Approximate values: calculated results with some random noise added.

When the Si/Si<sub>0.75</sub>Ge<sub>0.25</sub>(001) heterostructure with Pb replacing an interfacial Ge or Si atom (1.66×10¹⁴ per cm²) (remark: the alloy is an ordered stand-in) is treated with approximate DFT (r2SCAN), the segregation energy from bulk Si is -0.04 eV.
This section concerns the interface of ZnCdS (Zn content 12.5%) with HgMgS (Hg content 62.5%) (substrate: InP(110)), whose conduction band discontinuity ΔE<sub>c</sub> (positive if higher in Hg<sub>0.625</sub>Mg<sub>0.375</sub>S) in approximate HSE06 with spin–orbit coupling is -0.33 eV.
Checked the approximate hybrid DFT (HSE06) band offset shift (In<sub>0.5</sub>Al<sub>0.5</sub>P − In<sub>0.5</sub>Ga<sub>0.5</sub>P) for In<sub>0.5</sub>Al<sub>0.5</sub>P on (001) In<sub>0.5</sub>Ga<sub>0.5</sub>P with Sb substitution for P at the interface (1.55×10¹⁴ per cm²) and got about 0.0 eV.
In the approximate r2SCAN+rVV10 with HSE06 band edges description of a WSeTe/MoTe<sub>2</sub> heterobilayer (remark: this method failed a lab check: barrier for holes), the valence band discontinuity ΔE<sub>v</sub> (positive if higher in MoTe<sub>2</sub>) is about -0.86 eV.
Note that the approximate r2SCAN+rVV10 with HSE06 band edges conduction band discontinuity ΔE<sub>c</sub> (positive if higher in SnS<sub>2</sub>) for a SnS<sub>2</sub>/HfNI heterobilayer is -0.98 eV.
For the indium–titanium complex (In<sub>Ga</sub>–Ti<sub>Ga</sub>) in monoclinic gallium sesquioxide, the binding energy E<sub>b</sub> for (In<sub>Ga</sub>–Ti<sub>Ga</sub>)<sup>+</sup> from In<sub>Ga</sub><sup>0</sup> + Ti<sub>Ga</sub><sup>+</sup> (positive if bound) expected from approximate hybrid DFT (HSE06) is about 0.41 eV.
The predicted binding energy E<sub>b</sub> for neutral pair from neutral constituents (positive if bound) for Al on Y's site next to a vacancy of O in cubic Y2O3 (Ia-3), using approximate hybrid DFT (HSE06), is 0.66 eV.
Property: energy of the lowest-lying structure found with net charge +1 and pair distance 3.85 Å, referenced to the closest pair; system: an antimony-vacancy complex (Sb<sub>Si</sub>–V<sub>Si</sub>) in elemental silicon; approximate DFT (r2SCAN) value: 0.92 eV.
The approximate DFT (r2SCAN) binding energy E<sub>b</sub> for (C<sub>O</sub>–S<sub>O</sub>)<sup>4+</sup> from C<sub>O</sub><sup>4+</sup> + S<sub>O</sub><sup>0</sup> (positive if bound) for the carbon–sulfur complex (C<sub>O</sub>–S<sub>O</sub>) in β-gallium sesquioxide (remark: C_O–S_O(+4) may not be converged; the host may rearrange around C_O–S_O(+4)) is -0.20 eV.
For the beryllium–oxygen complex (Be<sub>Al</sub>–O<sub>As</sub>) in aluminium arsenide, the approximate hybrid DFT (HSE06) binding energy E<sub>b</sub> for (Be<sub>Al</sub>–O<sub>As</sub>)<sup>0</sup> from Be<sub>Al</sub><sup>-</sup> + O<sub>As</sub><sup>+</sup> (positive if bound) is about 0.9 eV.
Density functional theory with approximate DFT (r2SCAN) puts the energy to move the dopant from the main interface site to the As site in the third atomic layer of GaAs for interfacial N occupying As or P lattice sites in the In<sub>0.5</sub>Ga<sub>0.5</sub>P/GaAs(001) heterostructure (1.56×10¹⁴ per cm²) at 0.25 eV.
